# Surrogate-model predictions for possibly hypothetical materials (not calculations)

an ML model of a dielectric-dependent hybrid + spin-orbit coupling run on BaZr0.75Sn0.25O3/Ba0.5Pb0.5ZrO3 heterostructure on Ba0.5Pb0.5SnO3(001) (remark: this method failed a lab check) finished: conduction-band offset (second layer minus the first layer) = -0.48 eV
an ML model of a dielectric-dependent hybrid + spin-orbit coupling run on LaScO3/PbSnO3 heterostructure on Ca0.5Pb0.5SnO3(001) (remark: this method failed a lab check) finished: conduction-band offset (second layer minus the first layer) = -2.54 eV
an ML model of a dielectric-dependent hybrid + spin-orbit coupling run on CaHfO3/La0.5Bi0.5LuO3 heterostructure on KTaO3(001) (remark: this method failed a lab check) finished: conduction-band offset (second layer minus the first layer) = -1.33 eV
an ML model of a dielectric-dependent hybrid + spin-orbit coupling run on β-Al1.25In0.25Ga0.5O3/β-(Al0.75Ga0.25)2O3 heterostructure on β-Al0.25Ga1.75O3(−201) (remark: this method failed a lab check) finished: conduction-band offset (second layer minus the first layer) = 0.44 eV
an ML model of a dielectric-dependent hybrid + spin-orbit coupling run on β-Ga2O3/β-Al0.5In0.5GaO3 heterostructure on β-Ga2O3(−201) (remark: this method failed a lab check) finished: conduction-band offset (second layer minus the first layer) = 0.11 eV
an ML model of a dielectric-dependent hybrid + spin-orbit coupling run on BaSnO3/KNbO3 heterostructure on BiYO3(001) (remark: this method failed a lab check) finished: conduction-band offset (second layer minus the first layer) = 0.17 eV
an ML model of a dielectric-dependent hybrid + spin-orbit coupling run on PbTiO3/AgNbO3 heterostructure on SrTiO3(001) (remark: this method failed a lab check) finished: conduction-band offset (second layer minus the first layer) = -0.50 eV
an ML model of a dielectric-dependent hybrid + spin-orbit coupling run on NaNb0.75Sb0.25O3/K0.5Ag0.5TaO3 heterostructure on BiAl0.25Sc0.75O3(001) (remark: this method failed a lab check) finished: conduction-band offset (second layer minus the first layer) = 0.31 eV
an ML model of a dielectric-dependent hybrid + spin-orbit coupling run on β-Al0.5In0.25Ga1.25O3/β-(In0.25Ga0.75)2O3 heterostructure on β-Ga2O3(001) (remark: this method failed a lab check) finished: conduction-band offset (second layer minus the first layer) = -0.53 eV
an ML model of a dielectric-dependent hybrid + spin-orbit coupling run on PbZrO3/K0.5Ag0.5Nb0.75Sb0.25O3 heterostructure on SrTiO3(001) (remark: this method failed a lab check) finished: conduction-band offset (second layer minus the first layer) = -1.12 eV
an ML model of a dielectric-dependent hybrid + spin-orbit coupling run on Sr0.5Pb0.5Zr0.75Hf0.25O3/BiAl0.5Sc0.5O3 on KTaO3(001) (remark: this method failed a lab check) finished: conduction-band offset (second layer minus the first layer) = -0.95 eV
an ML model of a dielectric-dependent hybrid + spin-orbit coupling run on β-Al1.5In0.25Ga0.25O3/β-AlIn0.5Ga0.5O3 heterostructure on β-Al0.5Ga1.5O3(−201) (remark: this method failed a lab check) finished: conduction-band offset (second layer minus the first layer) = -0.76 eV
an ML model of a dielectric-dependent hybrid + spin-orbit coupling run on β-(Al0.75Ga0.25)2O3/β-AlGaO3 heterostructure on β-Ga2O3(001) (remark: this method failed a lab check) finished: conduction-band offset (second layer minus the first layer) = -0.37 eV
an ML model of a dielectric-dependent hybrid + spin-orbit coupling run on SrSnO3/Sr0.5Pb0.5Hf0.75Ti0.25O3 heterostructure on PbZrO3(001) (remark: this method failed a lab check) finished: conduction-band offset (second layer minus the first layer) = 0.94 eV
an ML model of a dielectric-dependent hybrid + spin-orbit coupling run on AcInO3/SrZrO3 heterostructure on GdScO3(001) (remark: this method failed a lab check) finished: conduction-band offset (second layer minus the first layer) = 0.41 eV
an ML model of a dielectric-dependent hybrid + spin-orbit coupling run on β-Al0.75In0.5Ga0.75O3/β-Al1.5In0.5O3 on β-Al0.25Ga1.75O3(001) (remark: this method failed a lab check) finished: conduction-band offset (second layer minus the first layer) = 0.79 eV
an ML model of a dielectric-dependent hybrid + spin-orbit coupling run on β-Al0.75In0.5Ga0.75O3/β-(Al0.375Ga0.625)2O3 heterostructure on β-Al0.25Ga1.75O3(−201) (remark: this method failed a lab check) finished: conduction-band offset (second layer minus the first layer) = 0.43 eV
an ML model of a dielectric-dependent hybrid + spin-orbit coupling run on LaScO3/LaGa0.5Sc0.5O3 heterostructure on SrTiO3(001) (remark: this method failed a lab check) finished: conduction-band offset (second layer minus the first layer) = 0.35 eV
an ML model of a dielectric-dependent hybrid + spin-orbit coupling run on β-Al1.25In0.25Ga0.5O3/β-(Al0.375Ga0.625)2O3 heterostructure on β-Ga2O3(001) (remark: this method failed a lab check) finished: conduction-band offset (second layer minus the first layer) = -0.03 eV
an ML model of a dielectric-dependent hybrid + spin-orbit coupling run on La0.5Y0.5LuO3/SrSnO3 heterostructure on PbSnO3(001) (remark: this method failed a lab check) finished: conduction-band offset (second layer minus the first layer) = -3.38 eV
an ML model of a dielectric-dependent hybrid + spin-orbit coupling run on KTaO3/NaSbO3 heterostructure on CaHfO3(001) (remark: this method failed a lab check) finished: conduction-band offset (second layer minus the first layer) = -1.29 eV
an ML model of a dielectric-dependent hybrid + spin-orbit coupling run on β-Al0.25In0.25Ga1.5O3/β-(In0.125Ga0.875)2O3 heterostructure on β-AlIn0.25Ga0.75O3(−201) (remark: this method failed a lab check) finished: conduction-band offset (second layer minus the first layer) = -0.15 eV
an ML model of a dielectric-dependent hybrid + spin-orbit coupling run on La0.5Bi0.5GaO3/BaZrO3 on La0.5Bi0.5In0.5Lu0.5O3(001) (remark: this method failed a lab check) finished: conduction-band offset (second layer minus the first layer) = 0.63 eV
an ML model of a dielectric-dependent hybrid + spin-orbit coupling run on La0.5Y0.5GaO3/Na0.5Ag0.5TaO3 heterostructure on SrZrO3(001) (remark: this method failed a lab check) finished: conduction-band offset (second layer minus the first layer) = -1.38 eV